Rough figures, taken from calculations and perturbed at random

HfO2 (Pca21), C on O's site next to Zr on Hf's site; approximate HSE06; complex binding energy for E$_F$ at midgap (energy released on pairing): 0.29 eV
wurtzite GaN (P63mc), As on N's site next to interstitial Ga; approximate HSE06; transition level (+1/+3) above E$_v$: 1.81 eV